Machine-learning estimates for possibly hypothetical materials:

LiCaAs (space group P-62m, No. 189), Li_Ca + Ca_Li antisite pair, charge: 0 by ML-r2SCAN -> formation energy of a pair of neighbouring anti-site defects 1.8 eV
Ni7Sb3 (space group C2/m, No. 12), Ni_Sb + Sb_Ni antisite pair, charge: 0 by ML-r2SCAN -> formation energy of a pair of neighbouring anti-site defects 2.1 eV
GaNi2Sn4 (space group Cmcm, No. 63), Sn_Ga + Ga_Sn antisite pair, charge: 0 by ML-r2SCAN+rVV10 -> formation energy of a pair of neighbouring anti-site defects 0.4 eV
V3Mn2Rh (space group P4/mmm, No. 123), Rh_Mn + Mn_Rh antisite pair, charge: 0 by ML-r2SCAN -> formation energy of a pair of neighbouring anti-site defects 0.0 eV
Y21Ti35B3C21 (space group Pm), Y and Ti on each other's sites, charge: 0 by ML-r2SCAN -> formation energy of a pair of neighbouring anti-site defects 1.0 eV
Ag2VO2(PO4) (space group P-1), P and V on each other's sites, charge: 0 by ML-r2SCAN -> formation energy of a pair of neighbouring anti-site defects 1.8 eV
V5AlSb2 (space group I4/mcm), Al and Sb on each other's sites, charge: 0 by ML-r2SCAN -> formation energy of a pair of neighbouring anti-site defects 0.7 eV
La2Mn2O3Se2 (space group I4/mmm, No. 139), La_Mn + Mn_La antisite pair, charge: 0 by ML-r2SCAN -> formation energy of a pair of neighbouring anti-site defects 3.0 eV